NiSi2(111)–1L MoSe2 interface by ML-r2SCAN+rVV10 with HSE06 band edges (remark: this method failed a lab check) → electron injection barrier 0.70 eV
crystalline Nb3SnN4 gate on a-HfO2, with 7 O/nm² at the interface by ML-r²SCAN (remark: a learned potential made the glass) → unrelaxed work of separation 3.89 J/m^2
glassy silicon aluminum hafnium oxynitride (Si0.4Al0.31Hf0.29O1.411N0.289) by ML-r²SCAN (remark: a learned potential made the glass) → ε(0) 9.8
orthorhombic Y4AsP2 in Cmcm by ML-r²SCAN → K0 81 GPa
hexagonal HfWC2(10-10) surface in P6_3/mmc by ML-r²SCAN → work function φ 3.82 eV
monoclinic YbLu3Al2Si5B3 in Cm by ML-r²SCAN → K0 109 GPa
glassy Hf0.59Nb0.41O2.21 by ML-r2SCAN+rVV10 (remark: a learned potential made the glass) → dens. 7.17 g cm⁻³
orthorhombic Na2NiScO4 in Amm2 by ML-r2SCAN+rVV10 → shear elastic modulus 68 GPa
glassy Te0.64Si0.2Sn0.12Ge0.04 by ML-r²SCAN (remark: a learned potential made the glass) → ε(0) 20.7
orthorhombic Y4MnSn8 in Pmm2, Mn vacancy diffusion, path: the easiest by ML-r2SCAN on a learned potential's paths → migration energy ΔEm 1.18 eV
PtCoO2(0001) [R-3m]/Rb2PaF7(11-1) [C2/c] interface by ML-r2SCAN+rVV10 with HSE06 band edges (remark: this method failed a lab check) → electron injection barrier 0.87 eV
monoclinic ZrSi2O6 in C2/c, Co_i center by an ML model of the study of a defect (r2SCAN, against HSE06's band edges, with one trapped carrier's self-interaction removed) (remark: further charges may be stable) → E_form (mid-gap Fermi level, growth conditions favoring the defect) 1.53 eV
glassy Hf0.96Y0.04O1.98 by ML-r2SCAN with HSE06's shift (remark: a learned potential made the glass; this method failed a lab check) → estimated optical band gap (Tauc) 5.47 eV
β-AgAlO2, N_O center by ML-HSE (remark: further charges may be stable) → charge-state transition level (0/−1) referenced to the VBM 1.84 eV
crystalline Mo3WC4 gate on a-Al2O3 by ML-r²SCAN (remark: a learned potential made the glass; this method failed a lab check) → effective gate work function φm,eff 4.23 eV
rhombohedral Ca2Sn3PbSO13 in R-3m by ML-r²SCAN → orientation-averaged linear expansion coefficient α(300 K) 6.8 ppm/°C
tetragonal Ni2RuPt in I-4m2 by ML-r²SCAN → shear elastic modulus 118 GPa
WO3(001) with a Hf(0001) overlayer by ML-r2SCAN+rVV10 with HSE06 band edges → electron injection barrier 0.01 eV
rhombohedral GeSn2SiO6 in R3m by ML-HSE (remark: without LO-TO splitting) → top zone-centre optical mode 915 1/cm
amorphous Ni59Hf34Sc7 oxide by ML-r2SCAN with HSE06's shift (remark: a learned potential made the glass; this method failed a lab check) → estimated optical band gap (Tauc) 4.56 eV
trigonal Bi2ZnCrO6 in P3_2 by ML-r2SCAN+U → shear elastic modulus 40.5 GPa
glassy In0.96Mg0.04O1.48 by ML-r²SCAN (remark: a learned potential made the glass) → ε(0) 15.8
Si(111) with a Sc5Si3 overlayer, with Ba segregated at the interface by ML-r²SCAN → interface energy E_int 0.70 J/m^2
Cr dissolved in Cu at 500 K by ML-r²SCAN → free energy of grain boundary segregation -0.31 eV